Approximate values from a learned model:

Task: estimate the ML-r²SCAN result for tetragonal Sr₃MnAl₂V₃P₆ (space group I4̄m2, #119).
Answer: spin polarization P of the electric current -2 %